Calculated results with some random noise added

[approximate r2SCAN] Ge, Fe interstitial in the +1 charge state, diamond-cubic, unpaired electrons: 3 (remark: The search reached its limit of time before it had tried every likely hop, so a lower path is likelier than usual): energy barrier for diffusion (excluding formation) (in all three dimensions) = 0.2 eV
[approximate r2SCAN] Al2O3 [R-3c], interstitial Pd diffusion, corundum, charge 0: diffusion barrier (within the (0 0 1) plane) = 1.65 eV
[approximate HSE06] BeO [P63mc], interstitial gold diffusion, wurtzite, charge -1 (remark: In r2SCAN a form with the displaced host atom further from the guest, or the host further rearranged, lies up to 0.3 eV below the lowest compact form): diffusion barrier (within the (0 0 1) plane) = 1.51 eV
[approximate r2SCAN] AlN [P63mc], S interstitial in charge state -2, wurtzite (remark: r2SCAN's barrier changed by +0.35 eV from the smaller supercell to the larger, so it may not be converged in the cell's size): migration energy (within the (0 0 1) plane) = 1.11 eV
[approximate r2SCAN] HfO2 [Pca21], interstitial La atom, q = +3, polar orthorhombic (remark: In r2SCAN a form with the displaced host atom further from the guest, or the host further rearranged, lies up to 0.3 eV below the lowest compact form; The r2SCAN search in 96 sites also met a path whose top is at only about 2.9 eV): migration energy (along [0 0 1]) = 3.49 eV
[approximate r2SCAN] BN, K atom at an interstitial site, q = +1, zinc-blende: activation energy for migration (in all three dimensions) = 1.41 eV
[approximate HSE06] SnO, +1 state of interstitially diffusing Al, tetragonal (remark: r2SCAN's barrier changed by +0.39 eV from the smaller supercell to the larger, so it may not be converged in the cell's size): diffusion barrier (within the (0 0 1) plane) = 1.12 eV
[approximate HSE06] tetragonal SrTiO3, S interstitial carrying total charge +2: kinetic barrier to long-range diffusion (in all three dimensions) = 1.49 eV
[approximate HSE06] fluorite CaF2, As atom at an interstitial site with charge -1: long-range migration barrier (within the (1 1 1) plane) = 0.96 eV
[approximate r2SCAN] SnO2 [P42/mnm], interstitial N atoms with charge +1, rutile, unpaired electrons: 2 (remark: If the spin changes on the way, to 0 unpaired electrons, the barrier in r2SCAN could be as low as 1.06 eV; If the spin changes on the way, to 0 unpaired electrons, the barrier in HSE06 could be as low as 1.03 eV): diffusion barrier (along [1 -1 0]) = 1.27 eV
[approximate HSE06] ZrSiO4 [I41/amd], S migration by the vacancy mechanism, zircon-type, on O's site, paired with a vacancy of O, charge +2: migration barrier (in all three dimensions) = 2.83 eV
[approximate r2SCAN] zinc-blende GaP, +1 state of N_P–V_P pair (remark: At the lowest form or the saddle a carrier is only weakly bound, and spreads over much of the supercell): activation energy for migration (in all three dimensions) = 3.22 eV
[approximate r2SCAN] zinc-blende CdTe, Cr interstitial in charge state +1, unpaired electrons: 5 (remark: The lowest form's or the saddle's largest moves, in the smaller cell and then in HSE06, add up to over 0.8 Å, so HSE06's value is less sure): kinetic barrier to long-range diffusion (in all three dimensions) = 0.47 eV
[approximate r2SCAN] BAs [F-43m], substitutional Ge on the B sublattice diffusing with a B vacancy with charge -2, zinc-blende: migration barrier (in all three dimensions) = 3.84 eV
[approximate HSE06] HfSiO4 [I41/amd], Ru_int^+1, zircon-type, unpaired electrons: 1 (remark: If the spin changes on the way, to 3 unpaired electrons, the barrier in r2SCAN could be as low as 1.05 eV; If the spin changes on the way, to 3 unpaired electrons, the barrier in HSE06 could be as low as 1.08 eV): diffusion barrier (along [0 0 1]) = 1.52 eV
[approximate HSE06] zinc-blende GaAs, mobile interstitial Fe, q = +1, unpaired electrons: 3 (remark: The search reached its limit of time before it had tried every likely hop, so a lower path is likelier than usual): long-range migration barrier (in all three dimensions) = 0.06 eV